Surrogate-model predictions

We ran ML-hybrid DFT (HSE06) on a Ge atom occupying a B lattice site next to a vacant B site in cubic BAs and found that its binding energy of the complex ((Ge_B–Vac_B)^{0} from Ge_B^{1+} + Vac_B^{1-}, positive = bound) is 0.94 eV.
We ran ML-predicted hybrid DFT (HSE06) on a Ge atom occupying an Al lattice site next to a W atom occupying an Al lattice site in α-Al2O3 (remark: shallow levels aren't counted) and found that its (4-/3-) level relative to the valence band maximum is 7.92 eV.
We ran ML-estimated hybrid DFT (HSE06) on a Si atom occupying a Ga lattice site next to interstitial O in ZnGaInO4 (space group P2/m) (ordered alloy) (remark: shallow levels aren't counted) and found that its (1-/1+) level relative to the valence band maximum is 2.4 eV.
When a Ca atom occupying a B lattice site next to a Na interstitial defect in h-BN is calculated with ML-hybrid DFT (HSE06), the binding energy of the complex ((Ca_B–Na_i)^{1+} from Ca_B^{0} + Na_i^{1+}, positive = bound) is 1.41 eV.
We ran surrogate hybrid DFT (HSE06) on a Mg atom occupying a Sn lattice site next to a vacant Sn site in rutile SnO2 and found that its binding energy of the complex ((Mg_Sn–Vac_Sn)^{2-} from Mg_Sn^{2-} + Vac_Sn^{0}, positive = bound) is 0.98 eV.
When a Mn atom occupying a Ga lattice site next to a Ti atom occupying a Ga lattice site in monoclinic Ga2O3 is calculated with estimated hybrid DFT (HSE06) (remark: shallow levels aren't counted), the (2+/3+) level relative to the valence band maximum is 0.19 eV.
When a P atom occupying a Zr lattice site next to a Sc atom occupying a Hf lattice site in ZrHfO4 (space group Pc) (ordered alloy) is calculated with surrogate hybrid DFT (HSE06), the binding energy of the complex (neutral pair from neutral constituents, positive = bound) is 4.27 eV.
When a Lu atom occupying a Si lattice site next to a vacant Si site in quartz (SiO2) (space group P3_221) is calculated with ML-hybrid DFT (HSE06) (remark: shallow levels aren't counted), the (5-/3-) level's depth below the conduction band minimum is 1.32 eV.
We ran ML-predicted hybrid DFT (HSE06) on a Lu atom occupying a Si lattice site next to a Zn atom occupying a Si lattice site in β-Si3N4 and found that its binding energy of the complex ((Lu_Si–Zn_Si)^{3-} from Lu_Si^{1-} + Zn_Si^{2-}, positive = bound) is -1.16 eV.
When interstitial Be next to interstitial H in zinc-blende CdTe (space group F-43m) is calculated with surrogate hybrid DFT (HSE06) (remark: shallow levels aren't counted), the (1+/3+) level relative to the valence band maximum is 0.31 eV.
We ran ML-estimated hybrid DFT (HSE06) on an In atom occupying a C lattice site next to interstitial C in 4H-SiC (remark: shallow levels aren't counted) and found that its (1-/0) level relative to the valence band maximum is 2.26 eV.
We ran estimated hybrid DFT (HSE06) on a P atom occupying an O lattice site next to a Ni interstitial defect in cubic Y2O3 (space group Ia-3) (remark: shallow levels aren't counted) and found that its (0/1+) level relative to the valence band maximum is 2.68 eV.
When B on W's site next to Se on S's site in 2H-WS2 (space group P63/mmc) is calculated with ML-estimated hybrid DFT (HSE06), the binding energy of the complex ((B_W–Se_S)^{1-} from B_W^{1-} + Se_S^{0}, positive = bound) is 0.12 eV.
When a Cu interstitial defect next to a Na interstitial defect in baddeleyite-type HfO2 is calculated with ML-estimated hybrid DFT (HSE06), the binding energy of the complex ((Cu_i–Na_i)^{1-} from Cu_i^{1-} + Na_i^{0}, positive = bound) is 0.48 eV.
When Ti diffusing interstitially in tetragonal SnO (charge state +3) is calculated with ML-predicted DFT (r2SCAN), the migration barrier is 0.98 eV.
When an Ag atom occupying a Si lattice site next to a C atom occupying an O lattice site in ZrSiO4 (space group I4_1/amd) is calculated with ML-estimated hybrid DFT (HSE06), the binding energy of the complex (neutral pair from neutral constituents, positive = bound) is 6.88 eV.
We ran estimated hybrid DFT (HSE06) on N on Si's site next to interstitial Si in diamond cubic Si (space group Fd-3m) and found that its binding energy of the complex (E_F at the VBM, positive = bound) is 2.43 eV.
When a Ba atom occupying a Zr lattice site next to a Hf atom occupying a Zr lattice site in baddeleyite (ZrO2) is calculated with ML-estimated hybrid DFT (HSE06), the binding energy of the complex ((Ba_Zr–Hf_Zr)^{0} from Ba_Zr^{0} + Hf_Zr^{0}, positive = bound) is 0.04 eV.
We ran ML-estimated hybrid DFT (HSE06) on W migration by the vacancy mechanism in ZnSe (space group F-43m) (zinc-blende, on Zn's site, paired with a vacancy of Zn, charge -3) and found that its migration barrier is 1.85 eV.
We ran estimated hybrid DFT (HSE06) on a Cl atom occupying a N lattice site next to a N-on-O antisite in sinoite (Si2N2O) (remark: shallow levels aren't counted) and found that its (1+/2+) level relative to the valence band maximum is 0.43 eV.
When a Ni atom occupying a Zn lattice site next to a Zr atom occupying a Zn lattice site in ZnTe (space group F-43m) is calculated with estimated hybrid DFT (HSE06), the binding energy of the complex ((Ni_Zn–Zr_Zn)^{2-} from Ni_Zn^{2-} + Zr_Zn^{0}, positive = bound) is 0.15 eV.
When Si on W's site next to interstitial Na in 2H-WSe2 (space group P63/mmc) is calculated with ML-estimated hybrid DFT (HSE06), the binding energy of the complex ((Si_W–Na_i)^{1+} from Si_W^{0} + Na_i^{1+}, positive = bound) is 0.1 eV.
We ran ML-estimated hybrid DFT (HSE06) on a Be atom occupying an In lattice site next to a Hf atom occupying an In lattice site in bixbyite In2O3 (space group Ia-3) and found that its binding energy of the complex ((Be_In–Hf_In)^{1+} from Be_In^{0} + Hf_In^{1+}, positive = bound) is 0.2 eV.
We ran ML-hybrid DFT (HSE06) on substitutional Be next to substitutional K in diamond (C) (remark: shallow levels aren't counted) and found that its (3-/2-) level relative to the valence band maximum is 4.31 eV.